Surrogate-model predictions

According to estimated r2SCAN, Mo migration by the interstitial mechanism in ZrO2 in P21/c (monoclinic, charge +6) has a migration barrier of 2.22 eV. At the ML-r2SCAN level, Br migration by the vacancy mechanism in GaN in P63mc (wurtzite, on N's site, paired with a vacancy of N, charge +3) shows a migration barrier of 3.93 eV. According to estimated r2SCAN, Ru diffusing interstitially in hexagonal BN (+2 charge state) has a migration barrier of 0.71 eV. According to ML-r2SCAN, Co migration by the interstitial mechanism in Y2O3 in Ia-3 (bixbyite, charge +3) has a migration barrier of 1.54 eV.